Estimated by a model fitted to DFT

Formula & Method & Remark & Result \\
\hline
Pt$_2$Si (101)/Dy$_2$O$_2$Te (102) interface & surrogate r2SCAN+rVV10 & this method failed a lab check: work of separation & interface separation energy 1.2 J m-2 \\
MgS (100)/KBr (110) interface & surrogate r2SCAN+rVV10 & - & interface separation energy 0.3 J m-2 \\
NiB (110)/PtSi (101) interface & surrogate r2SCAN+rVV10 & - & interface separation energy 2.7 J m-2 \\
VB (001)/MoSe$_2$ (0001) interface & surrogate r2SCAN+rVV10 & this method failed a lab check: work of separation & interface separation energy 1 J m-2 \\
NbP (001)/CrB (010) interface & surrogate r2SCAN+rVV10 & - & interface separation energy 4.7 J m-2 \\
Pnma La2TiO5(001) on F-43m AlAs(110) & surrogate r2SCAN+rVV10 & - & interface separation energy 1.8 J m-2 \\
Co$_2$FeGa (111)/Bi (0001) interface & surrogate r2SCAN+rVV10 & - & interface separation energy 1.8 J m-2 \\
P-3m1 Ta2C(10-10) on Fm-3m PbSe(100) & surrogate r2SCAN+rVV10 & this method failed a lab check: work of separation & interface separation energy 3 J m-2 \\
Ni$_2$In$_3$ (0001)/HfMo$_2$ (110) interface & surrogate r2SCAN+rVV10 & - & interface separation energy 3.4 J m-2 \\
TaTe$_2$ (20-1)/ZnPtF$_6$ (01-12) interface & surrogate r2SCAN+rVV10 & this method failed a lab check: work of separation & interface separation energy 0.3 J m-2 \\
P42/mnm MgSb2O6(100) on Pn-3m SiC2N4(100) & surrogate r2SCAN+rVV10 & - & interface separation energy 1.1 J m-2 \\
Sb (0001)/Fe$_3$C (010) interface & surrogate r2SCAN+rVV10 & - & interface separation energy 2.2 J m-2 \\
Nb$_3$Se$_4$ (10-10)/MgAg (110) interface & surrogate r2SCAN+rVV10 & - & interface separation energy 1.2 J m-2 \\
Sr (001)/rock salt-structured NbC (001) & surrogate r2SCAN+rVV10 & this method has passed no lab check, and failed one on pairs that react & work of interfacial separation per unit area 1.4 J m-2 \\
SrNb$_4$O$_6$ (001)/CoPt (001) interface & surrogate r2SCAN+rVV10 & - & interface separation energy 1.8 J m-2 \\
AgInSe$_2$ (101)/AlP (110) interface & surrogate r2SCAN+rVV10 & - & interface separation energy 0.7 J m-2 \\
Ti$_3$Al (20-21)/Co$_2$FeAl (110) interface & surrogate r2SCAN+rVV10 & - & interface separation energy 4.6 J m-2 \\
TiAlN$_2$ (001) [rock salt (100)]/MoC (10-10) interface & surrogate r2SCAN+rVV10 & - & interface separation energy 4.5 J m-2 \\
ZnIn$_2$Te$_4$ (001)/MgSiAs$_2$ (101) interface & surrogate r2SCAN+rVV10 & - & interface separation energy 1 J m-2 \\
P2/c ScNbO4(110) on R-3m LaSb5O12(10-14) & surrogate r2SCAN+rVV10 & - & interface separation energy 1.2 J m-2 \\
Pnma Ir2Si(100) on Pnma Ru2Si(001) & surrogate r2SCAN+rVV10 & - & interface separation energy 4.5 J m-2 \\
CoSn$_2$ (110)/VRh$_3$ (111) interface & surrogate r2SCAN+rVV10 & - & interface separation energy 3.3 J m-2 \\
Cu$_2$GeTe$_3$ (010)/LaGa$_2$ (10-11) interface & surrogate r2SCAN+rVV10 & - & interface separation energy 1.3 J m-2 \\
Pr$_2$O$_2$Te (103)/SnSe (100) (Pnma) interface & surrogate r2SCAN+rVV10 & - & interface separation energy 0.6 J m-2 \\